1. In2SnLa2 (space group C2/m): ML-HSE estimated band gap 0.00 eV
2. Bi6Sb2Te9S3 (space group Pbam): ML-HSEsol estimated band gap 0.69 eV
3. RbTaTeO6 (space group P4_1): ML-HSE estimated band gap 4.17 eV
4. K6Bi4O9 (space group P-1): ML-HSE estimated band gap 3.44 eV
5. K3Na8Fe(NO3)2(SeO4)6·6H2O (space group R-3): ML-HSE estimated band gap 4.22 eV
6. Cs4InGa2As9 (space group P2_1): ML-DD-r2SCANH with spin-orbit coupling estimated band gap 2.12 eV
7. CaAlS2 (space group R3m): ML-HSE estimated band gap 1.00 eV
8. Sr6In6Sb3P7 (space group C2/m): ML-HSEsol estimated band gap 0.94 eV
9. CdInSbTe (space group Pmn2_1): ML-HSE estimated band gap 0.85 eV
10. BaZrTiTeO7 (space group P3m1): ML-HSE estimated band gap 3.47 eV
11. Ta4MoSe10 (space group P-3m1): ML-HSE06 with spin-orbit coupling estimated band gap 0.00 eV
12. C16H8N4Se (space group P2_1): ML-DD-RSH-CAM with spin-orbit coupling estimated band gap 3.17 eV